Estimated by a model fitted to DFT

theta-Al2O3, B at a site normally held by Al as a nearest neighbour of the I_O substitutional defect by estimated HSE06 → binding energy (positive if they attract) (between neutral defects) 1.53 eV
zinc-blende GaAs, nearest-neighbor pair of interstitial O and a Cu_Ga substitution by estimated HSE06 → binding energy at E_F = the conduction band's bottom 0.03 eV